Predictions of a model fitted to DFT for possibly hypothetical materials

1. BaAsZr3Ru2CoS (P4/nmm), (001) surface: ML-r²SCAN surface energy 0.31 J/m²
2. InF3 (R-3c), Al on In's site, in the growth that favours it most: ML-r²SCAN with HSE06 band edges (remark: further charges may be stable) formation energy with Fermi level in mid gap 0.06 eV
3. Sc2Se3 (Fddd), interstitial Cu: ML-HSE06 (remark: further charges may be stable) transition level above valence band (+1/0) 1.45 eV
4. Al5Co2HfSrZn (Cmcm, No. 63), (Al_Hf + Hf_Al) defect complex, charge: 0: ML-r²SCAN energy to exchange two nearby atoms 1.65 eV
5. Ca0.7Ti0.3O1.3 gate dielectric on Ga2AsP: ML-r²SCAN with hybrid band edges (remark: a learned potential made the glass; this method failed a lab check) electron barrier 1.35 eV
6. CaLaZnAl (F-43m): ML-r²SCAN plasma frequency 3.39 eV
7. K2TiO3 (potassium metatitanate) (Cmcm, No. 63), Ca incorporated on the K sublattice (Ca(K)): ML-r²SCAN with HSE06 band edges (remark: further charges may be stable) transition level above valence band (+1/0) 4.47 eV
8. cubic ZrO2(111) with a PdTe2(0001) overlayer: ML-r²SCAN+rVV10 (remark: this method failed a lab check) work of separation 0.38 J/m²
9. Ag4GeMgPd4 (P-1, No. 2): ML-r²SCAN formation energy -0.26 eV per atom
10. Tl2Pt3Se4 (thallium platinum selenide) (P63/mmc, No. 194), calculated at 300 K: ML-r²SCAN+rVV10 isotopically pure lattice thermal conductivity 1.32 W/(m K)
11. junction between SrSnO3 and BiScO3, (001) orientation, at the in-plane lattice constant of SrHfO3: an ML model of a dielectric-dependent hybrid + SOC (remark: this method failed a lab check) hole barrier from the first layer into the second -1.31 eV
12. Au2O(O2) (P2/c): ML-r²SCAN+U formation energy -0.17 eV per atom
13. CaBiCuSe3 (calcium bismuth copper selenide) (P21/m, No. 11): ML-r²SCAN+rVV10 hole mass 1.27 m_e
14. Sr3CaMn4As8 (P21/m): ML-r²SCAN shear modulus 26.3 GPa
15. intermetallic Sc3Ag2Cu7 (R-3m, No. 166): ML-r²SCAN estimated band gap 0.00 eV
16. junction between Zn0.0625Cd0.75Mg0.1875S and In0.3125Ga0.6875As, (110) orientation, at the in-plane lattice constant of Ge: ML-HSE06 + SOC (remark: this method failed a lab check) electron barrier from the first layer into the second 0.07 eV
17. Ac3Mo4Ni2O24Sr4 (P-1, No. 2): ML-r²SCAN+U and HSE06 electronic permittivity 5.11
18. non-crystalline HfLuAlOx (Hf:Lu:Al = 49:34:17): ML-r²SCAN+rVV10 (remark: a learned potential made the glass) density 8.58 g/cm³
19. amorphous Al49Ti37Ta14 oxynitride with 26% N: ML-r²SCAN (remark: a learned potential made the glass) formation energy -2.47 eV/atom
20. TlAlCl4 (Fdd2): ML-r²SCAN and r²SCAN+rVV10 electronic permittivity 2.94
21. amorphous Te90Ta10 oxide: ML-r²SCAN+rVV10 (remark: a learned potential made the glass) density 5.81 g/cm³
22. intermetallic TiCu3 (110) (Pm-3m, No. 221): ML-RPBE adsorption energy of Cl by RPBE -1.97 eV
23. 1L GaTe/VN(100) interface: ML-r²SCAN+rVV10 with HSE06 band edges (remark: this method failed a lab check) electron barrier 0.41 eV
24. Ca3Co2O14Si4 (Cm, No. 8): ML-HSE06 electronic permittivity 3.02